Output of a DFT surrogate for real and hypothetical materials.

SrSeSb (space group P3m1) / ML-r2SCAN+rVV10 / position of the lowest plasmon resonance: 5.0 eV
triclinic Sn₂Ti₅HfAs₄S₃ (space group #2) / ML-r²SCAN / position of the lowest plasmon resonance: 19.2 eV
Ba2PtSn3 (space group Fmmm) / ML-r²SCAN / position of the lowest plasmon resonance: 10.7 eV
ScAg5Mo6 (space group Immm) / ML-r²SCAN / position of the lowest plasmon resonance: 10.5 eV
tetragonal SnPa₂Sb₃ (space group #115) / ML-r²SCAN / position of the lowest plasmon resonance: 15.6 eV
cubic ScBa₂TeO₆ (space group #225) / ML-r²SCAN / position of the lowest plasmon resonance: 0.9 eV
monoclinic Sn₁₂Mg₇Y₂Sr (space group #8) / ML-r²SCAN / position of the lowest plasmon resonance: 12.9 eV
orthorhombic InNi₃La₃ (space group #63) / ML-r²SCAN / position of the lowest plasmon resonance: 11.8 eV
orthorhombic HfScC (space group #26) / ML-r²SCAN / position of the lowest plasmon resonance: 16.3 eV
monoclinic CuSr₂Ge₂ (space group #12) / ML-r²SCAN / position of the lowest plasmon resonance: 12.4 eV
rhombohedral SrAgGeGa (space group #160) / ML-r²SCAN / position of the lowest plasmon resonance: 11.8 eV
Au2SeS (space group Cmcm) / ML-r²SCAN / position of the lowest plasmon resonance: 10.1 eV
MnRuAs4 (space group P2/m) / ML-r²SCAN / position of the lowest plasmon resonance: 20.2 eV
Hf4Zr4Bi3P3 (space group R3m) / ML-r²SCAN / position of the lowest plasmon resonance: 18.0 eV
cubic Nb₂Np (space group #227) / ML-r²SCAN / position of the lowest plasmon resonance: 11.6 eV
hexagonal Sn₄Rh₆La (space group #187) / ML-r²SCAN / position of the lowest plasmon resonance: 14.8 eV